Surrogate-model predictions

According to ML-r2SCAN+rVV10, a film of Re(0001) on litharge-type PbO(001) (remark: this method failed a lab check: a work of adhesion's change between two substrates) has an ideal work of separation of 0.86 J m-2.
At the ML-r2SCAN+rVV10 level, P-3m1 Ag2BaS2(0001) on I-42d CuPN2(100) shows an ideal work of separation of 1.38 J m-2.
At the ML-r2SCAN+rVV10 level, Zr(10$\bar{1}$0)/SrPd$_5$(0001) shows an ideal work of separation of 5.01 J m-2.
At the ML-r2SCAN+rVV10 level, Y$_3$Ge$_4$(001)/FePt(001) shows an ideal work of separation of 3.37 J m-2.
At the ML-r2SCAN+rVV10 level, Pm-3m TiRe(111) on I-42m Cu2HgGeS4(110) (remark: this method failed a lab check: work of separation) shows an ideal work of separation of 3.48 J m-2.
According to ML-r2SCAN+rVV10, Ti$_2$N(111)/NbIr(110) has an ideal work of separation of 5.08 J m-2.
According to ML-r2SCAN+rVV10, CuS$_2$(110)/In(101) has an ideal work of separation of 1.02 J m-2.
According to ML-r2SCAN+rVV10, NbGa$_3$(101)/CoSi$_2$(111) has an ideal work of separation of 2.82 J m-2.
At the ML-r2SCAN+rVV10 level, a film of Ca(001) on molybdenum disilicide-type MoSi$_2$(101) (remark: this method has passed no lab check, and failed one on pairs that react) shows an ideal work of separation of 2.23 J m-2.
According to ML-r2SCAN+rVV10, Im-3m V(111) on Pm-3n Nb3Sn(111) has an ideal work of separation of 4.96 J m-2.
At the ML-r2SCAN+rVV10 level, ZnGa$_2$Te$_4$(100)/tetragonal GeO$_2$(110) shows an ideal work of separation of 0.23 J m-2.
At the ML-r2SCAN+rVV10 level, GeS(100)/Ag$_2$BaS$_2$(0001) shows an ideal work of separation of 0.65 J m-2.
At the ML-r2SCAN+rVV10 level, TiAl(001)/Sb(0001) shows an ideal work of separation of 2.27 J m-2.
At the ML-r2SCAN+rVV10 level, TaS$_3$(10$\bar{2}$)/Hf(10$\bar{1}$0) shows an ideal work of separation of 3.36 J m-2.
According to ML-r2SCAN+rVV10, AlAs(110)/LaRhO$_3$(001) has an ideal work of separation of 2.62 J m-2.
At the ML-r2SCAN+rVV10 level, a film of Ce(001) on Si-terminated A15-type V$_3$Si(111) (remark: this method has passed no lab check, and failed one on pairs that react) shows an ideal work of separation of 3.2 J m-2.
According to ML-r2SCAN+rVV10, a film of Au(111) on TiAl-terminated antiperovskite-type Ti$_3$AlN(001) (remark: this method has passed no lab check, and failed one on pairs that react) has an ideal work of separation of 2.97 J m-2.
According to ML-r2SCAN+rVV10, P63/mmc Re(0001) on Fddd TiGe2(111) has an ideal work of separation of 3.68 J m-2.
At the ML-r2SCAN+rVV10 level, YbHg(100)/Ru(0001) shows an ideal work of separation of 3.01 J m-2.
According to ML-r2SCAN+rVV10, HfSiS(001)/Gd$_2$Ti$_2$O$_7$(100) (remark: this method failed a lab check: work of separation) has an ideal work of separation of 1.26 J m-2.
According to ML-r2SCAN+rVV10, TaSb$_2$(10$\bar{1}$)/Ca$_3$SnO(110) (remark: this method failed a lab check: work of separation) has an ideal work of separation of 1.08 J m-2.
At the ML-r2SCAN+rVV10 level, VN(100)/Zr$_5$Al$_3$C(10$\bar{1}$0) shows an ideal work of separation of 2.56 J m-2.
According to ML-r2SCAN+rVV10, a film of Ni(111) on C49-type HfSi$_2$(111) (remark: this method has passed no lab check, and failed one on pairs that react) has an ideal work of separation of 4.06 J m-2.
According to ML-r2SCAN+rVV10, P3112 V6C5(0001) on Pm-3m ErMg(100) has an ideal work of separation of 3.83 J m-2.